Approximate values from a learned model (not simulated directly)

1. face-centered cubic zirconium, dilute-limit Al incorporation: ML-r²SCAN E_sol relative to the pure solute element -0.84 eV
2. PbTiO3 (R3m), (0001) surface: ML-RPBE ΔE_O (RPBE) 2.67 eV